tin germanium tungsten oxide glass (Sn0.66Ge0.22W0.12O2.12) by ML-r2SCAN+rVV10 (remark: a learned potential made the glass) => gravimetric density 6.04 g cm⁻³